Estimated by a model fitted to DFT

ML-r2SCAN+rVV10 run on TiGa3(001) [I4/mmm]/Ti(0001) [P6_3/mmc] interface finished: work of separation = 4.2 J m⁻²
ML-r2SCAN+rVV10 run on P-4m2 CdZnTe2(100) [zincblende (110)] on Pa-3 RuTe2(100) finished: work of separation = 0.7 J m⁻²
ML-r2SCAN+rVV10 run on Nb3B2(100) [P4/mbm]/MnPt(001) [P4/mmm] interface finished: work of separation = 4.6 J m⁻²
ML-r2SCAN+rVV10 run on Ti2N(110) [P4_2/mnm]/Ta2C(10-10) [P-3m1] interface finished: work of separation = 5.2 J m⁻²